Crystal	Space group	Method	Bulk modulus [GPa]
BaZn2Pt2O7	Pbca, no. 61	ML-r2SCAN+U	134
MgZrSe3	Pnma, no. 62	ML-r2SCAN+rVV10	51.0
La3WO6(BO3)	P63	ML-DFT (r2SCAN)	117
C20H15NO	P-1, no. 2	ML-DFT (r2SCAN)	11.0